Throughout this document, values are a machine-learned model's estimates of what the named functional would produce, not calculations or measurements. Some random noise has been added.

Here the segregation energy per dopant atom for a single C atom replacing Si placed at the TiCu2Al (relaxed from COD 1541231)-on-Si(111) interface (remark: an idealized interface) is given by estimated r2SCAN as about -0.88 eV.
For the interface segregation energy for the Pd interstitial at the SiGe(001) face beneath a layer of Ti3Sb (remark: an idealized interface), the estimated r2SCAN value is about -1.84 eV.
When Zn at a site normally held by Si at the interface of TiSi on SiGe(001) (remark: an idealized interface) is treated with estimated r2SCAN, the dopant segregation energy (best interface site relative to the semiconductor interior, negative if the interface is preferred) is -1.4 eV.
With estimated r2SCAN, the interface segregation energy for the YAs/Si(001) heterointerface hosting N at an interstitial site (remark: an idealized interface) is about -3.0 eV.
